Calculated results with some random noise added

formula & symmetry & case & theory & remark & result \\
\hline
monoclinic ZrO2 & - & nearest-neighbor La(Zr)–Sc(Zr) pair & approximate HSE06 & the host may rearrange around La_Zr–Sc_Zr(+1); a lower state of La_Zr–Sc_Zr(+1) may be missing; the host may rearrange around La_Zr(+2); the host may rearrange around Sc_Zr(+1) & E_bind for Fermi level at the host's own trapped hole's level (positive if bound) 1.44 eV \\
zinc-blende SiC & - & nearest-neighbor B(C)–v(Si) pair & approximate HSE06 & B_C–v_Si(+1) can rearrange into a lower defect; v_Si can rearrange into a lower defect & E_bind for B(C)• + v(Si)× → (B(C)-v(Si))• (positive if bound) 1.79 eV \\
zinc-blende CdTe & - & nearest-neighbor Na(Cd)–v(Cd) pair & approximate HSE06 & - & E_bind for Na(Cd)′ + v(Cd)× + h⁺ → (Na(Cd)-v(Cd))× (positive if bound) 0.49 eV \\
wurtzite ZnO & P6_3mc & nearest-neighbor Cu(Zn)–Li(i) pair & approximate HSE06 & - & E_bind for Cu(Zn)× + Li(i)• → (Cu(Zn)-Li(i))• (positive if bound) -0.13 eV \\
diamond cubic Si & - & nearest-neighbor Se(Si)–H(i) pair & approximate HSE06 & - & E_bind for Se(Si)× + H(i)• → (Se(Si)-H(i))• (positive if bound) 1.77 eV \\